formula & functional & remark & predicted Tauc gap [eV] \\
\hline
a-Ti$_{0.76}$Zr$_{0.24}$O$_{0.8}$N$_{0.8}$ & ML-r2SCAN with HSE06's shift & a learned potential made the glass; this method failed a lab check & 2.90 \\
a-In$_{0.78}$Ti$_{0.22}$O$_{0.675}$N$_{0.623}$ & ML-r2SCAN with HSE06's shift & a learned potential made the glass; this method failed a lab check & 2.04 \\
amorphous 29.3B$_2$O$_3$–49.6SiO$_2$–21.1Na$_2$O (mol%) & ML-r2SCAN with HSE06's shift & a learned potential made the glass; this method failed a lab check & 6.63 \\
amorphous Ge35P11Se54 & ML-r2SCAN with HSE06's shift & a learned potential made the glass; this method failed a lab check & 1.25 \\
a-Al$_{0.73}$Si$_{0.27}$O$_{1.293}$N$_{0.228}$ & ML-r2SCAN with HSE06's shift & a learned potential made the glass; this method failed a lab check & 5.43 \\
amorphous Sb36Ge18Se46 & ML-r2SCAN with HSE06's shift & a learned potential made the glass; this method failed a lab check & 0.75 \\
amorphous Si46Al34B20 oxide & ML-r2SCAN with HSE06's shift & a learned potential made the glass; this method failed a lab check & 6.79 \\
a-Si$_{37}$Se$_{47}$Te$_{16}$ & ML-r2SCAN with HSE06's shift & a learned potential made the glass; this method failed a lab check & 2.00 \\
amorphous Hf49Nb31Fe20 oxide & ML-r2SCAN with HSE06's shift & a learned potential made the glass; this method failed a lab check & 4.19 \\
a-Al$_{0.55}$Ti$_{0.45}$O$_{0.355}$N$_{0.913}$ & ML-r2SCAN with HSE06's shift & a learned potential made the glass; this method failed a lab check & 3.14 \\
a-Hf$_{0.76}$Ca$_{0.24}$O$_{1.032}$N$_{0.486}$ & ML-r2SCAN with HSE06's shift & a learned potential made the glass; this method failed a lab check & 3.63 \\
amorphous 65.3Al$_2$O$_3$–34.7TiO$_2$ (mol%) & ML-r2SCAN with HSE06's shift & a learned potential made the glass; this method failed a lab check & 4.35 \\